Estimates for ideal, clean interfaces

NbP(001) deposited on Zr3Al3C5(0001) by ML-estimated r2SCAN+rVV10 → work of separation 2.98 J/m²
YPt3(110) deposited on BeS(110) by ML-estimated r2SCAN+rVV10 (remark: this method failed a lab check: work of separation) → work of separation 1.69 J/m²
NbSe2(0001) deposited on InN(10-10) by ML-estimated r2SCAN+rVV10 (remark: this method failed a lab check: work of separation) → work of separation 0.83 J/m²
ScRh3(110) deposited on Nb3Si2(110) by ML-estimated r2SCAN+rVV10 → work of separation 5.64 J/m²